Machine-learning estimates, not calculations

| Compound | Symmetry | System | Theory | Remark | Result |
|---|---|---|---|---|---|
| alpha-Al2O3 | R-3c | Sn on Al's site next to interstitial C | ML-HSE06 | shallow levels aren't counted | +1/0 level below the conduction band minimum 3.7 eV |
| monoclinic ZrO2 | - | 1NN complex of a single O vacancy with substitutional Lu on the Zr site | surrogate HSE06 | shallow levels aren't counted | E_C − ε(+1/0) 1.3 eV |
| 2H-MoS2 | P63/mmc | extra N atom between lattice sites in the first coordination shell of the Cl-on-S substitution | ML-HSE06 | shallow levels aren't counted | +1/0 level below the conduction band minimum 1.26 eV |
| zinc-blende BAs | - | Sb on B's site next to interstitial Li | estimated HSE06 | shallow levels aren't counted | charge transition level (+2/+1) below the conduction band minimum 1.1 eV |
| 2H-WS2 | P63/mmc | complex of Cl on the S site and Si at a S site | ML-HSE06 | shallow levels aren't counted | +1/0 transition level relative to the CBM (downward) 1.29 eV |
| silicon | - | Ge_Si-O_Si pair | ML-HSE06 | shallow levels aren't counted | transition level below conduction band (+2/+1) 0.99 eV |
| zinc-blende AlAs | - | 1NN complex of a single As vacancy with a single N atom replacing As | surrogate HSE06 | shallow levels aren't counted | distance of the +1/-1 level below the conduction band 0.82 eV |
| polar orthorhombic HfO2 | - | Ti occupying one Hf site next to the Ag-on-Hf substitution | ML-estimated HSE06 | shallow levels aren't counted | 0/-1 thermodynamic level below the CBM 5.19 eV |
| cuprite Cu2O | - | nearest-neighbor pair of strontium in place of one copper atom and a calcium atom occupying a copper site | estimated HSE06 | shallow levels aren't counted | ε(+2/0) measured down from the conduction band edge 0.71 eV |
| wurtzite GaN | P63mc | In-on-Ga substitution next to P substituting for Ga | estimated HSE06 | shallow levels aren't counted | ε(+2/0) measured down from the conduction band edge 0.26 eV |
| HfZrO4 | Pc | Sc on the Zr sublattice and Ti on the Zr sublattice on neighbouring sites, an ordered alloy | ML-HSE06 | shallow levels aren't counted | transition level below conduction band (-1/-2) 1.61 eV |
| zinc-blende InP | F-43m | As on the In sublattice as a nearest neighbour of interstitial Cl | estimated HSE06 | shallow levels aren't counted | ε(+1/-1) measured down from the conduction band edge 0.29 eV |
| zinc-blende CdTe | - | Mo_Cd-V_Te complex | estimated HSE06 | shallow levels aren't counted | E_C − ε(+3/+2) 1.49 eV |
| wurtzite AlN | - | interstitial C adjacent to In at a site normally held by Al | estimated HSE06 | shallow levels aren't counted | +1/0 thermodynamic level below the CBM 3.21 eV |
| 3C-SiC | F-43m | Al_Si-Sc_C complex | ML-HSE06 | shallow levels aren't counted | +1/0 level below the conduction band minimum 1.16 eV |
| cubic Y2O3 | Ia-3 | nearest-neighbor pair of a K atom at an interstitial site and P in place of one O atom | ML-HSE06 | shallow levels aren't counted | +2/+1 thermodynamic level below the CBM 3.27 eV |
| wurtzite ZnO | - | Nb on Zn's site next to Sc on Zn's site | ML-estimated HSE06 | shallow levels aren't counted | depth of the +4/+3 level below the CBM 1.45 eV |
| zinc-blende GaAs | F-43m | Se_As-V_As complex | ML-estimated HSE06 | shallow levels aren't counted | +2/0 thermodynamic level below the CBM 0.87 eV |
| 2H-WSe2 | - | complex of substitutional sulfur on the selenium sublattice and a nitrogen interstitial | ML-estimated HSE06 | shallow levels aren't counted | distance of the +2/+1 level below the conduction band 1.35 eV |
| wurtzite BeO | - | Be-site Zn neighboring interstitial vanadium | ML-estimated HSE | shallow levels aren't counted | charge-state transition level (-1/0) under the CBM 2.32 eV |